Surrogate-model predictions

When Ba₃V₂O₈(0001) covered by ZrB₂(0001) is calculated with surrogate r²SCAN+rVV10 (remark: this method failed a lab check: work of separation), the work of separation is 0.4 J/m².

When cubic PbTiO₃(100) covered by Si(110) is calculated with surrogate r²SCAN+rVV10, the work of separation is 1.7 J/m².

We ran surrogate r²SCAN+rVV10 on Ir(100) covered by Na(110) and found that its work of separation is 2 J/m².

We ran surrogate r²SCAN+rVV10 on RuGa₂(111) covered by BaMg₂Bi₂(101̄1) and found that its work of separation is 1.3 J/m².